crystal	symmetry	case	functional	remark	result
Cd3SrS4	P-43m	Ag_Sr	an ML model of the study of a defect (r2SCAN+rVV10, against HSE06's band edges, with one trapped carrier's self-interaction removed)	further charges may be stable	energy of formation of the defect with the Fermi energy at the gap centre, in the growth limit that favours it 0.59 eV
CsPO2NH	R-3	neutral O vacancy, O-rich	ML-r2SCAN+U	-	formation enthalpy 4.16 eV
Hf2Pd/AlAs(001) interface	-	-	ML-r2SCAN with HSE06 band edges	this method failed a lab check	ΦBn 0.70 eV
AgMo2O7	P-421m	-	ML-r2SCAN+rVV10	-	bulk modulus K 41.8 GPa